Surrogate-model predictions

monoclinic HfZrO4 (hafnium zirconium oxide) [No. 7], N–F complex (N_O–F_i), ordered alloy structure | ML-HSE06 (remark: shallow levels aren't counted) | transition level above valence band (+5/+4) 0.59 eV
Si, P–Cr complex (P_Si–Cr_i) | ML-estimated HSE06 | binding energy (positive if they attract) (Fermi level at the valence band's top) -0.44 eV